Rough figures, taken from calculations and perturbed at random.

For a system consisting of Tb on GaN(0001) (remark: this method failed its lab check; 4f levels left out), the approximate r²SCAN with HSE06 band edges hole Schottky barrier is 1.9 eV.
With the approximate r²SCAN+rVV10 with HSE06 band edges functional, the hole Schottky barrier for I4/mmm Y2BiO2(001) on F-43m GaP(100) (remark: this method failed a lab check: a barrier's change between two metals on one substrate) works out to 1.03 eV.
System: Ta3B4 on an InAlAs2(110) substrate (remark: this method failed its lab check); functional: approximate r²SCAN with HSE06 band edges; hole Schottky barrier: 0.90 eV.
Going by approximate r²SCAN+rVV10 with HSE06 band edges, the hole Schottky barrier for a FeNi3(110) [Pm-3m]/MgO(100) [Fm-3m] stack (remark: this method failed a lab check: a barrier's change between two metals on one substrate) should be about 3.2 eV.
Approximate r²SCAN with HSE06 band edges predicts the hole Schottky barrier for the Cr3Ir–a-SiO2 interface (remark: a learned potential made the glass; doubtful) to be 4.90 eV.
